Properties predicted by machine learning (not first-principles results):

rhombohedral SrGaO2 [R-3m]
functional: ML-r²SCAN
formation energy from the elements: -2.21 eV per atom

K2HgSnTe4 [R-3], (0001) surface, from the bulk band edges
functional: ML-HSE06
IP: 4.63 eV

yttrium aluminium monoclinic (Y4Al2O9), substitutional F impurity at the O site (FO)
functional: ML-r2SCAN with HSE06 band edges
remark: further charges may be stable
(+1/0) CTL above the VBM: 5.41 eV

orthorhombic Mn3Ir2Sb3 [Imm2]
functional: ML-r²SCAN
plasma frequency: 2.88 eV

cubic Pm2AgHg [Fm-3m]
functional: ML-r2SCAN+rVV10
formation energy from the elements: -0.42 eV per atom

β-(AlxGa1−x)2O3 (x = 0.75)/β-AlGaO3 heterojunction, coherently strained to (−201)-oriented β-Al0.5Ga1.5O3
functional: an ML model of a dielectric-dependent hybrid + spin-orbit coupling
remark: this method failed a lab check
conduction band lineup (β-AlGaO3 measured from β-Al1.5Ga0.5O3): -0.39 eV

C2/c PrNbO4(010) on R-3 In6WO12(0001)
functional: ML-r2SCAN+rVV10
remark: this method failed a lab check
work of separation: 1.38 J m-2

Li3Mg2FeO6 [C2/m]
functional: ML-r2SCAN+U
m_h: 2.75 m₀

triclinic Hf3Zr7Ti14O48 [P1]
functional: an ML model of an optimally tuned hybrid with spin-orbit coupling
predicted band gap: 4.81 eV

trigonal Na2Ca3Co3C14 [P-31m]
functional: ML-r2SCAN+rVV10
predicted band gap: 0.00 eV

monoclinic VP2O7 [C2/c]
functional: ML-r2SCAN+U
m_h: 19.8 m₀

β-(InxGa1−x)2O3 (x = 0.125)/β-Al1.25In0.25Ga0.5O3 heterojunction, coherently strained to (010)-oriented β-AlIn0.5Ga0.5O3
functional: an ML model of a dielectric-dependent hybrid + spin-orbit coupling
remark: this method failed a lab check
conduction band lineup (β-Al1.25In0.25Ga0.5O3 measured from β-In0.25Ga1.75O3): 0.94 eV